Surrogate-model predictions

HfO2 in Pca21, Ta on Hf's site next to interstitial Ni / ML-predicted HSE06 / binding energy of the complex (energy released on pairing) for Fermi level in the middle of the gap 0.14 eV
diamond cubic Si in Fd-3m, In on Si's site next to Pd on Si's site / ML-HSE06 / binding energy of the complex (energy released on pairing) for (In<sub>Si</sub>-Pd<sub>Si</sub>)<sup>0</sup> formed from In<sub>Si</sub><sup>-1</sup> + Pd<sub>Si</sub><sup>+1</sup> 0.99 eV
wurtzite AlN in P63mc, As on N's site next to As on N's site / surrogate HSE06 / binding energy of the complex (energy released on pairing) for (As<sub>N</sub>-As<sub>N</sub>)<sup>+3</sup> formed from As<sub>N</sub><sup>+1</sup> + As<sub>N</sub><sup>+2</sup> 0.98 eV
GaP in F-43m, Pt migration by the interstitial mechanism, zinc-blende, charge +1 / estimated r²SCAN / migration barrier 0.52 eV
HfZrO<sub>4</sub> in Pc, Ti–P defect pair (Ti<sub>Hf</sub>–P<sub>O</sub>), alloy with ordered site occupancy / ML-predicted HSE06 (remark: shallow levels aren't counted) / (+3/+1) defect level above the top of the valence band 2.71 eV
hexagonal La2O3 in P-3m1, Te on O's site next to interstitial Cr / surrogate HSE06 / binding energy of the complex (energy released on pairing) for (Te<sub>O</sub>-Cr<sub>i</sub>)<sup>+3</sup> formed from Te<sub>O</sub><sup>0</sup> + Cr<sub>i</sub><sup>+3</sup> 0.68 eV
2H-WSe<sub>2</sub>, Cr–Ta defect pair (Cr<sub>i</sub>–Ta<sub>W</sub>) / ML-estimated HSE06 / binding energy of the complex (energy released on pairing) for neutral pair from neutral constituents 1.87 eV
molybdenite (MoS<sub>2</sub>) in P6<sub>3</sub>/mmc, N–La defect pair (N<sub>S</sub>–La<sub>Mo</sub>) / surrogate HSE06 / binding energy of the complex (energy released on pairing) for (La<sub>Mo</sub>-N<sub>S</sub>)<sup>-2</sup> formed from La<sub>Mo</sub><sup>-1</sup> + N<sub>S</sub><sup>-1</sup> -0.03 eV